Estimated by a model fitted to DFT

fcc Cu(100) grown on L12 VIr₃(110) / ML-r2SCAN+rVV10 / W_sep: 3.91 J/m²
tetragonal SrGa₄(112) grown on tetragonal MnO₂(100) / ML-r2SCAN+rVV10 (remark: this method failed a lab check: work of separation) / W_sep: 1.71 J/m²
tetragonal NbPd₃(101) grown on cubic TaN(100) / ML-r2SCAN+rVV10 / W_sep: 3.15 J/m²
orthorhombic Mo₂C(101) grown on cubic ScAl₃(110) / ML-r2SCAN+rVV10 / W_sep: 4 J/m²
trigonal TiSe₂(0001) grown on cubic CuI(110) / ML-r2SCAN+rVV10 (remark: this method failed a lab check: work of separation) / W_sep: 0.2 J/m²
trigonal Ta₂C(101̄0) grown on orthorhombic Zr₂Se(010) / ML-r2SCAN+rVV10 / W_sep: 4.44 J/m²
bcc V(110) grown on zircon-type HfSiO₄(100) / ML-r2SCAN+rVV10 (remark: this method failed a lab check: work of separation) / W_sep: 1.73 J/m²
cubic HfW₂(100) grown on cubic MgSe(100) / ML-r2SCAN+rVV10 (remark: this method failed a lab check: work of separation) / W_sep: 2.46 J/m²
tetragonal CoPt(101) grown on rutile RuO₂(100) / ML-r2SCAN+rVV10 / W_sep: 2.27 J/m²
hexagonal Cd(0001) grown on fcc Ag(111) / ML-r2SCAN+rVV10 / W_sep: 1.67 J/m²
I-42d CuGaS2(101) on Pnma TcP3(100) / ML-r2SCAN+rVV10 / W_sep: 0.84 J/m²
C2/m CuAl(001) on Fm-3m HoTe(100) / ML-r2SCAN+rVV10 / W_sep: 1.69 J/m²